Surrogate-model predictions

a tetragonal Sn(100)/C15 NdMg₂(111) junction was studied in ML-estimated r²SCAN+rVV10, where its work of separation equals 2.1 J/m^2.

Within ML-estimated r²SCAN+rVV10, a palmierite-type Sr₃V₂O₈(0001)/TiSi2-type RuAl₂(101) junction is found to have a work of separation of 0.7 J/m^2.

an orthorhombic YSi(001)/rhombohedral SrCN₂(01-12) junction was studied in ML-estimated r²SCAN+rVV10 (remark: this method failed a lab check: work of separation), where its work of separation equals 1.1 J/m^2.

Within ML-estimated r²SCAN+rVV10, a tetragonal Cu₂S(101)/cubic AlAs(100) junction is found to have a work of separation of 1.2 J/m^2.

Within ML-estimated r²SCAN+rVV10, a cubic CsPbCl₃(100)/cubic BaO(100) junction is found to have a work of separation of 0.7 J/m^2.

Within ML-estimated r²SCAN+rVV10, P63/mmc InSe(0001) on I4/mmm Ba2SnO4(001) is found to have a work of separation of 0.3 J/m^2.

Within ML-estimated r²SCAN+rVV10, Im-3m Cs(100) on P21/m Pt6Si5(001) is found to have a work of separation of 1 J/m^2.

Within ML-estimated r²SCAN+rVV10, a hexagonal Hf(10-11)/cubic ZrRu(111) junction is found to have a work of separation of 4.7 J/m^2.